Task: estimate the ML-r²SCAN result for a stack with a mixed oxide of dysprosium (50%) and tantalum (50%) between amorphous SiO2 and amorphous HfO2 (remark: a learned potential made the glass; this method failed a lab check; the HfO2 is largely crystalline).
Answer: threshold shift -0.175 V

Q: What does ML-PBEsol give for Al5Ru6Ge [Cmce]?
A: The resistivity at 300 K is 8.2 μΩ cm.

Task: estimate the ML-r²SCAN result for InSr2SbS5 [P21].
Answer: electronic permittivity by r2SCAN 6.17

Q: What does ML-r²SCAN+rVV10 give for GeSb2F12 [R-3]?
A: The formation energy is -2.46 eV/atom.

Q: What does ML-r²SCAN+rVV10 with HSE06 band edges give for a cubic SrN2O6(110)/orthorhombic AgCu2PS4(010) heterostructure?
A: The valence offset (film less substrate) is -3.54 eV.

Task: estimate the ML-r²SCAN result for ordered Ba0.5Sr0.5TiO3(110) surface [P4mm].
Answer: ionization potential 6.23 eV

Q: What does ML-r²SCAN give for Zr4Ga3C7 [I4/mmm]?
A: The bulk modulus is 194 GPa.

Q: What does ML-HSE06+SOC give for the In0.1875Al0.8125As0.5625Sb0.4375/Al0.8125Ga0.1875As0.5Sb0.5 interface grown on InP(001) (remark: this method failed a lab check)?
A: The electron barrier from the first layer into the second is 0.00 eV.